Co32Hf8Se7O (space group P31m)
functional: ML-r2SCAN
imaginary dielectric function ε2 (interband only) at 0.75 eV: 42